Estimated by a model fitted to DFT

Formula & Symmetry & System & Theory & Result \\
\hline
β-Ga2O3 & C2/m & F substituting for O paired with interstitial Li & ML-estimated HSE06 & binding energy (positive if they attract) (F_O(+1) + Li_i(+1) → F_O–Li_i(+2)) -0.39 eV \\
monoclinic ZrO2 & - & Zr vacancy paired with a vacancy on the Zr site & ML-HSE06 & complex binding energy with E_F at mid-gap -1.11 eV \\